formula, functional, interfacial separation [angstrom]
In(101)/thortveitite-type Y2Si2O7(110), ML-r2SCAN+rVV10, 2.54